Neural-network predictions for known or invented materials (not simulated directly):

We ran ML-r2SCAN+rVV10 on Pnma SrCO3 (001) on P2_1/c Ba2Bi2O5 (100) and found that its shortest nearest-neighbor distance across the interface is 2.44 angstrom. We ran ML-r2SCAN+rVV10 on P3_121 AlPO4 (10-10) on I-42d CuInS2 (101) and found that its shortest nearest-neighbor distance across the interface is 2.15 angstrom.